Q: What does ML-DFT-r2SCAN give for La2Cu6SbIrPd (space group I-42m)?
A: The energy of formation is -0.37 eV per atom.

Q: What does ML-r²SCAN+rVV10 give for C16H26F4B2O8Pt (space group P-1)?
A: The energy of formation is -0.65 eV per atom.

Q: What does ML-DFT-r2SCAN give for the Ba-Pb-Bi compound Ba2PbBi2 (space group Immm)?
A: The energy of formation is -0.86 eV per atom.

Task: estimate the ML-r²SCAN+rVV10 result for the strontium lanthanum silver sulfide SrLaAgS3 (space group Pnma).
Answer: energy of formation -1.93 eV per atom